Machine-learning estimates, not calculations

When Be(0001) on V-ended V3Si(001) (A15 structure) is calculated with estimated r2SCAN+rVV10 (remark: this method has passed no lab check, and failed one on pairs that react), the ideal work of separation is 3.16 J m-2. When Pnma SrTa2O6(100) on Cc Cu2GeSe3(010) is calculated with estimated r2SCAN+rVV10, the ideal work of separation is 0.9 J m-2. When the Hf<sub>3</sub>AlN(021)/Tc(10-11) interface is calculated with estimated r2SCAN+rVV10, the ideal work of separation is 5.21 J m-2. We ran estimated r2SCAN+rVV10 on Be(0001) bonded to MgTiO<sub>3</sub>(10−14) (remark: this method failed a lab check: a work of adhesion's change between two substrates) and found that its ideal work of separation is 1.07 J m-2. We ran estimated r2SCAN+rVV10 on the Ag<sub>2</sub>O<sub>3</sub>(010)/MnTiO<sub>3</sub>(01-12) interface and found that its ideal work of separation is 2.03 J m-2. We ran estimated r2SCAN+rVV10 on the ThRh<sub>3</sub>(111)/LaNi<sub>2</sub>(111) interface and found that its ideal work of separation is 3.06 J m-2. When the TaRu(101)/PdSb<sub>2</sub>(110) interface is calculated with estimated r2SCAN+rVV10, the ideal work of separation is 2.82 J m-2. We ran estimated r2SCAN+rVV10 on the Bi(0001)/Ca<sub>4</sub>As<sub>2</sub>O(101) interface (remark: this method failed a lab check: work of separation) and found that its ideal work of separation is 0.62 J m-2. When the ZrPtGe(001)/TlErS<sub>2</sub>(0001) interface is calculated with estimated r2SCAN+rVV10 (remark: this method failed a lab check: work of separation), the ideal work of separation is 1.13 J m-2. We ran estimated r2SCAN+rVV10 on the NaAlF<sub>4</sub>(010)/CdP<sub>2</sub>(100) interface and found that its ideal work of separation is 0.28 J m-2. We ran estimated r2SCAN+rVV10 on the SrHfO<sub>3</sub>(010)/ZnGa<sub>2</sub>Te<sub>4</sub>(100) interface and found that its ideal work of separation is 0.45 J m-2. When the YB<sub>2</sub>(10-10)/Fe<sub>2</sub>B(101) interface is calculated with estimated r2SCAN+rVV10, the ideal work of separation is 5.6 J m-2. We ran estimated r2SCAN+rVV10 on the NbAs(101)/Cs<sub>2</sub>HgO<sub>2</sub>(001) interface (remark: this method failed a lab check: work of separation) and found that its ideal work of separation is 0.38 J m-2. When the PbF<sub>4</sub>(001)/cubic C(110) interface is calculated with estimated r2SCAN+rVV10, the ideal work of separation is 2.08 J m-2. When the BiPO<sub>4</sub>(10-10)/NaH(100) interface is calculated with estimated r2SCAN+rVV10, the ideal work of separation is 0.79 J m-2. We ran estimated r2SCAN+rVV10 on the Co<sub>2</sub>FeSi(111)/ScTe(10-13) interface and found that its ideal work of separation is 3.03 J m-2.